Approximate values from a learned model (not calculations):

Calculations on amorphous Si79Sc11Sr10 oxynitride with 34% N with ML-DFT-r2SCAN (remark: a learned potential made the glass) yield an estimated band gap including tail states of 3.3 eV.
Calculations on melt-quenched amorphous Ga0.17As0.41Te0.11S0.31 with ML-r2SCAN+D3 (remark: a learned potential made the glass) yield an estimated band gap excluding tail states of 1.4 eV.
Calculations on melt-quenched amorphous silicon tantalum titanium oxynitride (Ta/(Si+Ta+Ti) = 0.18, Ti/(Si+Ta+Ti) = 0.17, N/(N+O) = 0.23) with ML-DFT-r2SCAN (remark: a learned potential made the glass) yield an estimated band gap including tail states of 2.2 eV.
Calculations on amorphous Ge10Ga4Te86 with ML-DFT-HSE06 (remark: a learned potential made the glass) yield an estimated band gap excluding tail states of 1.2 eV.